Estimates for ideal, clean interfaces

## NbAs<sub>2</sub>(001)/WC(10-10)
ML-predicted r²SCAN+rVV10 results
interfacial work of separation: 3.5 J/m²

## NbSi<sub>2</sub>(10-11)/InTaO<sub>4</sub>(010)
ML-predicted r²SCAN+rVV10 results
remark: this method failed a lab check: work of separation
interfacial work of separation: 1.8 J/m²

## P4/nmm HfSiS(001) on Fm-3m KI(100)
ML-predicted r²SCAN+rVV10 results
remark: this method failed a lab check: work of separation
interfacial work of separation: 0.3 J/m²

## I41md NbAs(101) on P63/mmc Re(10-10)
ML-predicted r²SCAN+rVV10 results
interfacial work of separation: 4.1 J/m²

## Pmmn RuB2(100) on Im-3m Cr(100)
ML-predicted r²SCAN+rVV10 results
interfacial work of separation: 4.3 J/m²

## Mo<sub>3</sub>Ge(100)/tetragonal HfO<sub>2</sub>(001)
ML-predicted r²SCAN+rVV10 results
remark: this method failed a lab check: work of separation
interfacial work of separation: 1.9 J/m²

## Be(0001)/NbB(001)
ML-predicted r²SCAN+rVV10 results
interfacial work of separation: 3.6 J/m²

## Fm-3m Au(111) on P-31m CaSb2O6(11-20)
ML-predicted r²SCAN+rVV10 results
remark: this method failed a lab check: work of separation
interfacial work of separation: 1.1 J/m²

## Fm-3m ScSe(100) on Fd-3m Ti2C(100)
ML-predicted r²SCAN+rVV10 results
interfacial work of separation: 1.5 J/m²

## Pd(111) on BiOCl(001) (matlockite structure)
ML-predicted r²SCAN+rVV10 results
remark: this method failed a lab check: a work of adhesion's change between two substrates
interfacial work of separation: 0.6 J/m²

## InP(110)/PbClF(001)
ML-predicted r²SCAN+rVV10 results
interfacial work of separation: 0.4 J/m²

## I4/mmm Hf3Te2(001) on I41/amd CaCrO4(101)
ML-predicted r²SCAN+rVV10 results
remark: this method failed a lab check: work of separation
interfacial work of separation: 0.3 J/m²